Estimates, from a fitted model

Columns: ML-estimated room-temperature thermal conductivity [W/(m K)]; ML-estimated volume per atom [Å^3]; ML-estimated Debye temperature Θ_D [K]
In4NdRbSe8: 0.64 29.2 173
BaNd2Mn0.8Ag0.2S5: 0.9 23.7 258
Al1.6Ga0.4O3: 11 9.14 837
In0.9Ga0.1Te (#166): 0.8 30.9 165
Ce4Co4Sb: 1.6 21.2 205
Ag2Br3Cs: 0.17 32.8 103
Cr0.19Al0.81F3: 5.0 11.69 585
NdO7RbTa2: 1.5 14.86 359
PtTl: 39 20.8 188
Si0.16Te0.84: 3.0 33.1 143
Tl3As0.3Sb0.7S3: 0.35 27.1 120
EuCuSb0.95P0.05: 2.7 24.8 239
CsAgSe: 0.59 32.6 142
Ag2I3K: 0.19 36.0 102
BaHoIO2: 2.2 23.0 216
GaGeTe3: 1.0 29.8 181
Eu0.87Ca0.13S: 2.2 26.1 274
Ca2GeTe4: 0.9 32.4 174
Mg0.5Cd0.5Te: 2.5 33.1 171
LaAg22P3Se18S2: 0.24 22.7 155
Br6GaH8N2Na (#225): 0.73 17.78 183
BiInOs2: 9 18.82 195
Cd3Sn2S7: 1.4 22.4 234
AgInSe4Zn2: 1.8 24.9 219
BiCl2CuSe: 0.8 23.1 192
Bi2CdSe4: 0.78 27.9 171
Al0.01In0.99Cu0.88Ag0.1Te2: 2.4 29.9 191
AgSe (#140): 1.3 22.7 154
F6GeNi: 4.7 11.79 418
NiO6Si2Sr: 3.8 11.69 554
Sr2Si8Co6.93Mn0.07: 16 14.46 483
HSe2Y: 2.9 23.7 201